Calculated results with some random noise added

Q: What does approximate HSE06 give for interstitial H beside Ga at an Al site in theta-Al2O3?
A: The binding energy in the neutral charge state is 0.39 eV.

Task: estimate the approximate HSE06 result for the Zr_Si-Cu_i complex in α-quartz SiO2.
Answer: energy gain upon Zr_Si(0) + Cu_i(+1) → Zr_Si–Cu_i(+1) 0.33 eV

Q: What does approximate HSE06 give for substitutional Sn on the Ga sublattice beside a C_O substitution in β-Ga2O3 in C2/m (remark: C_O–Sn_Ga(+5) may not be converged)?
A: The fixed-charge binding energy for C_O(+4) + Sn_Ga(+1) → C_O–Sn_Ga(+5) is -0.96 eV.

Task: estimate the approximate HSE06 result for La at a site normally held by Zr in the first coordination shell of one La atom in place of a host Zr atom in zircon, ZrSiO4.
Answer: +2/0 level, VBM-referenced -0.1 eV

Task: estimate the approximate HSE06 result for a nearest-neighbor pair of an O atom at an interstitial site and Ta in place of one Hf atom in HfZrO4 in Pc (an ordered alloy) (remark: the host may rearrange around Ta_Hf–O_i(-4); some electrons of Ta_Hf–O_i(-4) may be the host's own; the host may rearrange around Ta_Hf–O_i(-7); Ta_Hf–O_i(-7) may not be converged; some electrons of Ta_Hf–O_i(-7) may be the host's own).
Answer: -4/-7 level, VBM-referenced 5.33 eV

Task: estimate the approximate r2SCAN result for As in interstitial configuration in charge state 0 in bulk 2H-MoS2 (unpaired electrons: 1) (remark: r2SCAN's barrier changed by -0.16 eV from the smaller supercell to the larger, so it may not be converged in the cell's size; By r2SCAN's final energies the form with 3 unpaired electrons is 0.04 eV lower, but its own barrier failed a test).
Answer: rate-limiting migration barrier (within the (0 0 1) plane) 0.44 eV

Q: What does approximate HSE06 give for the 1NN complex of a single Al atom replacing La with N on the O sublattice in hexagonal La2O3 in P-3m1?
A: The binding energy for all-neutral constituents is -0.04 eV.

Q: What does approximate HSE06 give for the C_O-Nb_Zr pair in monoclinic ZrO2 (remark: the host may rearrange around C_O–Nb_Zr(+5); C_O–Nb_Zr(+5) may not be converged; the host may rearrange around C_O(+4))?
A: The binding energy of the pair in charge state +5 is -0.26 eV.

Q: What does approximate HSE06 give for Hf on Al's site next to Si on Al's site in wurtzite AlN?
A: The binding energy, neutral complex from neutral partners is 1.17 eV.

Task: estimate the approximate HSE06 result for oxygen in place of one nitrogen atom in sinoite (Si2N2O) (remark: some electrons of O_N(-3) may be the host's own).
Answer: (-1/-3) level measured from the valence band maximum 6.23 eV

Task: estimate the approximate HSE06 result for a Mg_B substitution paired with substitutional Si on the B sublattice in h-BN in P63/mmc (remark: the host may rearrange around Mg_B–Si_B(-1); the host may rearrange around Mg_B–Si_B(-2)).
Answer: thermodynamic -1/-2 level above the valence band 4.7 eV

Task: estimate the approximate HSE06 result for Li on interstitial sites in the +1 charge state in GeO2 (rutile).
Answer: diffusion barrier (along [0 0 1]) 0.36 eV

Q: What does approximate HSE06 give for the O monovacancy and the O vacancy side by side in cubic Sc2O3?
A: The binding energy, neutral complex from neutral partners is -0.11 eV.

Q: What does approximate HSE06 give for Al on Hf's site next to S on O's site in monoclinic HfO2 (remark: a level of Al_Hf–S_O may be missing)?
A: The reaction energy gain for Al_Hf(-1) + S_O(0) → Al_Hf–S_O(-1) is 1.17 eV.

Task: estimate the approximate HSE06 result for substitutional sodium on the calcium sublattice in CaF2 in Fm-3m.
Answer: position of the 0/-1 level above the VBM 0.99 eV

Task: estimate the approximate HSE result for vanadium migration by the interstitial mechanism in ZnO in P63mc (wurtzite, charge +2, unpaired electrons: 3) (remark: In r2SCAN a form with the displaced host atom further from the guest, or the host further rearranged, lies up to 0.2 eV below the lowest compact form; At the lowest form or the saddle a carrier is only weakly bound, and spreads over much of the supercell).
Answer: 2D migration barrier in the (0 0 1) plane 1.29 eV